Machine-learning estimates, not calculations

wurtzite AlN, complex formed by an aluminum-on-nitrogen antisite defect and arsenic substituting for aluminum; ML-predicted HSE; pair binding energy for Al_N²⁻ + As_Al⁻ → (Al_N-As_Al)³⁻ (positive = bound): 2.98 eV
zinc-blende InP [F4̄3m, no. 216], complex formed by rhenium substituting for indium and the lithium interstitial; ML-predicted HSE; pair binding energy for Fermi level in the middle of the gap (positive = bound): -0.23 eV
low quartz (SiO₂), complex formed by the copper interstitial and an oxygen self-interstitial; ML-predicted HSE; pair binding energy for Cuᵢ⁺ + Oᵢ²⁻ → (Cuᵢ-Oᵢ)⁻ (positive = bound): 3.06 eV
beta-Si3N4 [P63/m], Hf on Si's site next to interstitial Li; ML-estimated HSE (remark: shallow levels aren't counted); E(0/+) - E_VBM: 3.87 eV